Surrogate-model predictions

When a Si atom occupying a Hf site next to an extra, interstitial Na atom in monoclinic HfO2 in P21/c is calculated with ML-HSE06, the complex binding energy, Si_Hf(-2) + Na_i(+1) → Si_Hf–Na_i(-1) is 1.35 eV.